Properties predicted by machine learning:

Calculations on Hf4Nb2Mo (P-1, No. 2) with ML-r2SCAN yield an electronic density of states at the Fermi level N(EF) of 1.1 per eV per atom. Calculations on ErMoO4 (P21/c, No. 14) (at 300 K) with ML-r2SCAN+U yield a median heat-carrier MFP of 22 nm. With ML-r2SCAN, we obtain for ScPt2Pd3 (P4/mmm, No. 123) an interband contribution to ε2 at 1.5 eV of 27. Calculations on V on Y's site in Cs3Y(PO4)2 (P21) (in the growth that favours it most) with ML-r2SCAN with HSE06 band edges (remark: further charges may be stable) yield an E_form at the VBM (q = -1) of 4.5 eV. Calculations on Sr2CuB7 (P-4m2, No. 115) with ML-r2SCAN yield an elastic stiffness C33 of 269 GPa. With ML-r2SCAN, we obtain for Ba2La3Cr3Sn2O15 (Cmmm, No. 65) a ΘCW of -306 K. With ML-r2SCAN, we obtain for Pt3Ni2Cr4 (P-3m1) an interband contribution to ε2 at 2 eV of 24. With ML-r2SCAN+rVV10, we obtain for Y0.7Hf0.16Nb0.14O1.72 glass (remark: a learned potential made the glass) a mean bond length of 2.23 Å. With ML-r2SCAN+U, we obtain for Ni5V3O12 (P212121) a magnetization of 0.10 T. Calculations on PtIn2Se5 (I41) with ML-r2SCAN yield a bulk modulus of 32 GPa. With ML-r2SCAN+rVV10, we obtain for C7H16N2O (P3) an elastic stiffness C13 of 8 GPa. With ML-r2SCAN, we obtain for diniobium nitride (Pbcn, No. 60) a Poisson coefficient of 0.29.